Surrogate-model predictions

[surrogate HSE06] monoclinic HfO2, B_Hf-F_i complex: binding energy with the Fermi level at the host's own trapped hole's level = 0.71 eV
[ML-estimated HSE06] alpha-Al2O3 (space group R-3c), substitutional Cl on the O site paired with an interstitial F atom at nearest-neighbour distance: binding energy (attraction positive) for Cl_O(+1) + F_i(+1) → Cl_O–F_i(+2) = 0.42 eV
[ML-predicted r2SCAN] SiC, Si-site Cu with an adjacent Si vacancy, q = +1, 4H: diffusion barrier = 4.14 eV
[ML-estimated r2SCAN] LaAlO3 (space group R-3c), Zr migration by the interstitial mechanism, rhombohedral, charge +4: migration enthalpy = 2.31 eV
[ML-HSE06] diamond cubic Si (space group Fd-3m), Pd_Si-S_Si pair: complex binding energy, Pd_Si(0) + S_Si(+1) → Pd_Si–S_Si(+1) = 1.54 eV
[ML-estimated HSE06] monoclinic ZrO2, Fe on Zr's site next to interstitial H (remark: shallow levels aren't counted): CBM-referenced depth of ε(+1/0) = 4.16 eV
[surrogate r2SCAN] zinc-blende BAs, mobile interstitial Au [+1]: activation energy for migration = 1.11 eV
[estimated r2SCAN] SnO (space group P4/nmm), vacancy-mediated carbon diffusion, tetragonal, on O's site, paired with a vacancy of O, charge 0: kinetic barrier to long-range diffusion = 1.93 eV
[surrogate HSE06] HfZrO4 (space group Pc), Re_Zr-Y_Hf complex, an ordered alloy: binding energy (attraction positive) for Re_Zr(+1) + Y_Hf(-1) → Re_Zr–Y_Hf(0) = 0.25 eV
[ML-estimated HSE06] A-type La2O3, F at a site normally held by O directly beside Cl occupying one O site: energy released by the reaction Cl_O(-1) + F_O(-1) → Cl_O–F_O(-2) = 0.38 eV
[ML-HSE06] wurtzite GaN, Zr-on-Ga substitution paired with one Cl atom in place of a host N atom at nearest-neighbour distance: binding energy for all-neutral constituents = 0.24 eV
[estimated HSE06] wurtzite ZnO (space group P63mc), C_Zn-F_i pair: equilibrium binding energy at mid-gap = 1.98 eV
[ML-estimated r2SCAN] SiO2 (space group P3221), interstitial Ga, q = 0, α-quartz: migration barrier = 0.62 eV
[ML-estimated HSE06] SiGe, ordered as zinc blende (the real alloy is random), nearest-neighbour configuration of Sb on the Si sublattice and the Cu_i defect: reaction energy gain for Sb_Si(+1) + Cu_i(-1) → Sb_Si–Cu_i(0) = 0.53 eV
[ML-estimated HSE06] 2H-AlN, nearest-neighbor pair of a Mn atom at an interstitial site and an As atom occupying a N site (remark: shallow levels aren't counted): thermodynamic charge transition level (0/-1) from the valence band = 5.43 eV
[ML-HSE06] rock-salt MgO, 1NN complex of substitutional F on the O site with a single Mg vacancy (remark: shallow levels aren't counted): +1/0 thermodynamic level (from VBM) = 0.35 eV
[ML-predicted HSE06] germanium, nearest-neighbor pair of interstitial Na and a Cr atom at an interstitial site (remark: shallow levels aren't counted): +2/+1 charge-state transition energy above the VBM = 0.35 eV
[ML-HSE06] wurtzite BeO (space group P63mc), complex of B on the Be site and In at a Be site (remark: shallow levels aren't counted): transition level above valence band (-2/-3) = 8.36 eV
[surrogate HSE06 hybrid DFT] beta-Ga2O3 (space group C2/m), P on Ga's site next to interstitial vanadium (V, which isn't a vacancy): binding energy (P_Ga^× + vanadium_i^• -> (P_Ga-vanadium_i)^•, isolated defects minus complex) = 1.05 eV
[surrogate HSE06] h-BN (space group P63/mmc), Ca on B's site next to Si on B's site (remark: shallow levels aren't counted): location of ε(+2/+1) above the valence band edge = 0.44 eV
[surrogate HSE06] bixbyite Y2O3, Fe interstitial beside a Zr_Y substitution: binding energy (attraction positive) for Zr_Y(+1) + Fe_i(+3) → Zr_Y–Fe_i(+4) = -0.67 eV
[ML-predicted HSE06] zinc-blende CdTe, F on Te's site next to I on Te's site (remark: shallow levels aren't counted): distance of the +2/0 level below the conduction band = 0.37 eV
[estimated HSE06] zinc-blende ZnS (space group F-43m), nitrogen atom at an interstitial site next to a zinc interstitial (remark: shallow levels aren't counted): ε(+2/+1) − E_V = 0.17 eV
[estimated HSE06] 2H-WSe2, Ge at a W site next to Ti on the W site: complex binding energy for total charge -1 = 0.07 eV
[surrogate r2SCAN] TiO2 (space group I41/amd), F interstitial [+1], anatase: migration barrier = 1.55 eV
[ML-predicted HSE06] crystalline InGaZnO4, with Ga and Zn ordered in rows, complex of substitutional W on the Zn sublattice and interstitial Ga (remark: shallow levels aren't counted): transition level above valence band (+5/+3) = 1.75 eV
[ML-estimated HSE06] zinc-blende GaP (space group F-43m), As at a Ga site next to a Zn_Ga substitution: binding energy (positive if they attract) (between neutral defects) = 1.64 eV
[ML-HSE06] CaF2 (space group Fm-3m), nickel atom at an interstitial site beside boron replacing a calcium atom: energy lowering upon pairing, B_Ca(+1) + Ni_i(+1) → B_Ca–Ni_i(+2) = 0.69 eV
[surrogate HSE06] zinc-blende InP, interstitial Li in the first coordination shell of substitutional Hf on the In site: binding energy (attraction positive) for Hf_In(+1) + Li_i(+1) → Hf_In–Li_i(+2) = -0.35 eV
[ML-r2SCAN] tetragonal SrTiO3, As substituting O and migrating via a O vacancy in the +1 charge state: kinetic barrier to long-range diffusion = 1.36 eV
[ML-HSE06] zinc-blende GaAs, P_Ga substitution paired with substitutional Si on the As sublattice: pair binding energy at total charge -1 = 0.44 eV
[ML-predicted HSE06] C (space group Fd-3m), F at a site normally held by C directly beside the Sn-on-C substitution (remark: shallow levels aren't counted): transition level above valence band (-1/-2) = 4.41 eV